These calculated values have been blurred a little, so none is exact

compound; space group; case; method; remark; result
3C-SiC; -; mobile interstitial Al with charge +3; approximate HSE06; -; hopping barrier for long-range diffusion (in all three dimensions) 3.12 eV
monoclinic HfO2; P21/c; single S atom replacing O as a nearest neighbour of one Ca atom in place of a host Hf atom; approximate HSE06; "the host may rearrange around Ca_Hf–S_O(+6); Ca_Hf–S_O(+6) may not be converged; Ca_Hf–S_O(+4) may not be converged"; transition level above valence band (+6/+4) 0.68 eV